crystal	method	remark	result
SrO(100)/InP(110) heterostructure	ML-r²SCAN+rVV10 with HSE06 band edges	-	valence band discontinuity ΔE_v (positive if higher in SrO) -1.39 eV
Fm-3m BaS(100) on R-3 MgTiO3(0001)	ML-r²SCAN+rVV10 with HSE06 band edges	-	valence band discontinuity ΔE_v (positive if higher in BaS) 2.29 eV
Cu2ZnGeS4(001)/MgO(100) heterostructure	ML-r²SCAN+rVV10 with HSE06 band edges	-	valence band discontinuity ΔE_v (positive if higher in Cu2ZnGeS4) 1.79 eV
BeO(10-10)/Ca2SnO4(010) heterostructure, fit 2	ML-r²SCAN+rVV10 with HSE06 band edges	-	valence band discontinuity ΔE_v (positive if higher in BeO) -0.59 eV
HfSe3(001)/AlGaAs2(100) [zincblende (110)] heterostructure	ML-r²SCAN+rVV10 with HSE06 band edges	-	valence band discontinuity ΔE_v (positive if higher in HfSe3) -0.40 eV
P63mc InN(10-10) on I-42m Ag2BaGeS4(100)	ML-r²SCAN+rVV10 with HSE06 band edges	-	valence band discontinuity ΔE_v (positive if higher in InN) -0.91 eV
Ag2BaSnS4(001)/CaMnO3(010) heterostructure	ML-r²SCAN+rVV10 with HSE06 band edges	-	valence band discontinuity ΔE_v (positive if higher in Ag2BaSnS4) 2.19 eV
In2O3(100)/Ca2GeO4(100) heterostructure	ML-r²SCAN+rVV10 with HSE06 band edges	-	valence band discontinuity ΔE_v (positive if higher in In2O3) 0.23 eV
GeSb2Te4(0001)/Y2O3(110) heterostructure	ML-r²SCAN+rVV10 with HSE06 band edges	-	valence band discontinuity ΔE_v (positive if higher in GeSb2Te4) 1.83 eV
Pb2O3(10-1)/ZnGa2Se4(001) heterostructure	ML-r²SCAN+rVV10 with HSE06 band edges	-	valence band discontinuity ΔE_v (positive if higher in Pb2O3) -0.86 eV
SmSI(0001)/RuAl2(111) heterostructure	ML-r²SCAN+rVV10 with HSE06 band edges	4f levels left out	valence band discontinuity ΔE_v (positive if higher in SmSI) -2.92 eV
KAlF4(001)/cubic GaN(100) heterostructure	ML-r²SCAN+rVV10 with HSE06 band edges	-	valence band discontinuity ΔE_v (positive if higher in KAlF4) -3.92 eV